compound, symmetry, theory, result
Na3Li2Ce5Sb5O5, Pnma, ML-r2SCAN, resistivity times mean free path along worst axis 436 ×10⁻¹⁶ Ω m²
Ca4YCu5, Cmcm, ML-r2SCAN, plasmonic quality −ε1/ε2 at 633 nm 1.1